Task: estimate the ML-r²SCAN result for Cu5Zn3Sn2 (Cmcm).
Answer: estimated E_gap 0.0 eV

Task: estimate the ML-HSE06 with spin–orbit coupling result for In0.5Al0.1875Ga0.3125As/CdS0.625Se0.375 on InP(001) (remark: this method failed a lab check).
Answer: valence band offset of In0.5Al0.1875Ga0.3125As with respect to CdS0.625Se0.375 1.0 eV

Task: estimate the ML-r²SCAN result for SrScAlTiO6 (P2_1/c) (at T = 300 K).
Answer: κ_lat without phonon-isotope scattering 4 W/m-K

Q: What does ML-r²SCAN give for YGa on CdTe(110)?
A: The interfacial energy γ is -0.6 J/m^2.

Task: estimate the ML-r²SCAN result for In3Rh9C8F4 (Fm-3m).
Answer: ΔE_f -0.3 eV per atom

Task: estimate the ML-r²SCAN result for Rb2La6Zn3In19Ag10 (P4/n).
Answer: shear modulus μ 24 GPa

Q: What does ML-r2SCAN+rVV10 give for LiScTl4Te8Pb4 (P2_1)?
A: The hole effective mass m_h* is 0.4 m_e.

Q: What does ML-r²SCAN give for amorphous tungsten-silicon-boron-nitrogen (14 at.% W, 29 at.% Si, 48 at.% B and 9 at.% N) (remark: a learned potential made the glass)?
A: The formation energy E_f is 0.1 eV per atom.

Task: estimate the ML-r²SCAN result for Ba9Tm3Cr8Pd24 (C2).
Answer: shear modulus μ 28 GPa

Q: What does ML-r²SCAN give for Ca2HfS4 (Pbam)?
A: The hole effective mass m_h* is 0.8 m_e.

Q: What does ML-r2SCAN+rVV10 give for I-42m Cu2ZnGeS4(001) on Fm-3m ScN(100) (remark: this method failed a lab check)?
A: The separation work is 1.0 J/m^2.

Q: What does ML-r2SCAN+rVV10 with HSE06 band edges give for P63/mmc Cr2AlC(10-10) on Fm-3m KCl(100), fit 2 (remark: this method failed a lab check)?
A: The E_c − E_F at the interface is 2.5 eV.

Task: estimate the ML-r2SCAN with HSE06 band edges result for a Co-on-Mg substitution in MgO (P6_3mc) (at the chemical potential limit most favorable to the defect) (remark: further charges may be stable).
Answer: defect formation enthalpy with the Fermi energy at midgap 0.4 eV

Q: What does ML-r²SCAN give for PbTiO3 (R-3c)?
A: The estimated E_gap is 2.0 eV.

Task: estimate the ML-r2SCAN with HSE06 band edges result for a H interstitial in Ag2P3 (C2/m) (remark: further charges may be stable).
Answer: ε(+1/0) − E_v 0.9 eV

Task: estimate the ML-r2SCAN+rVV10 with HSE06 band edges result for a fcc Pb (100) contact to hexagonal SrAgP (10-10) (remark: this method failed a lab check).
Answer: E_c − E_F at the interface 1.0 eV